Predictions of a model fitted to DFT for materials that may not exist (not calculations):

Q: What does ML-r2SCAN+rVV10 give for NaSn(HPO4)F (P21/c)?
A: The atomisation energy per atom is 4.68 eV per atom.

Q: What does ML-r²SCAN give for monoclinic lithium indium molybdate (LiInMo2O8) (C2/c)?
A: The atomisation energy per atom is 5.28 eV per atom.